Estimated by a model fitted to DFT

Q: What does ML-r2SCAN+rVV10 give for hexagonal NbSe2 (0001)/Mn5Si3-type Ti5Si3 (10-10)?
A: The work of separation is 2.82 J/m².

Task: estimate the ML-r2SCAN+rVV10 result for delafossite PtCoO2 (01-12)/orthorhombic Ba2ZnAs2 (110) (remark: this method failed a lab check: work of separation).
Answer: work of separation 1.14 J/m²

Q: What does ML-r2SCAN+rVV10 give for Pt(001) on W2B(101) (CuAl2 structure) (remark: this method has passed no lab check, and failed one on pairs that react)?
A: The work of separation is 5.69 J/m².

Task: estimate the ML-r2SCAN+rVV10 result for orthorhombic YSi (010)/trigonal SiO2 (10-10) (remark: this method failed a lab check: work of separation).
Answer: work of separation 2.76 J/m²

Task: estimate the ML-r2SCAN+rVV10 result for MAX-phase Ti2GaN (0001)/antifluorite Rh2P (111).
Answer: work of separation 4.55 J/m²

Q: What does ML-r2SCAN+rVV10 give for tetragonal CrO2 (110)/orthorhombic CaNb2O4 (100) (remark: this method failed a lab check: work of separation)?
A: The work of separation is 2.54 J/m².

Q: What does ML-r2SCAN+rVV10 give for Pm-3m TbHg(100) on P4/mmm BaNb7O9(001)?
A: The work of separation is 2.19 J/m².

Task: estimate the ML-r2SCAN+rVV10 result for tetragonal Mo2N (001)/hexagonal CdSe (10-10) (remark: this method failed a lab check: work of separation).
Answer: work of separation 1.6 J/m²

Q: What does ML-r2SCAN+rVV10 give for Hf (0001) on top of TiO2 (110) (rutile structure) (remark: this method failed a lab check: a work of adhesion's change between two substrates)?
A: The work of separation is 3.16 J/m².

Q: What does ML-r2SCAN+rVV10 give for orthorhombic TiGe2 (010)/D019 Ti3Al (0001)?
A: The work of separation is 3.35 J/m².

Q: What does ML-r2SCAN+rVV10 give for face-centered cubic Al (100)/hexagonal Re (10-11)?
A: The work of separation is 4.73 J/m².

Q: What does ML-r2SCAN+rVV10 give for P-Ti3AlC (100)/tetragonal Zr2Si (001)?
A: The work of separation is 3.8 J/m².

Task: estimate the ML-r2SCAN+rVV10 result for tetragonal NbP (103)/hexagonal Ti2InN (0001).
Answer: work of separation 4.32 J/m²

Task: estimate the ML-r2SCAN+rVV10 result for fluorite-type PtIn2 (110)/cubic TbHg (110).
Answer: work of separation 2.07 J/m²

Task: estimate the ML-r2SCAN+rVV10 result for P63/mmc Hf(0001) on P6/mmm NbAu2(10-11).
Answer: work of separation 4.27 J/m²

Task: estimate the ML-r2SCAN+rVV10 result for rock-salt NbN (100)/tetragonal GeO2 (101) (remark: this method failed a lab check: work of separation).
Answer: work of separation 2.48 J/m²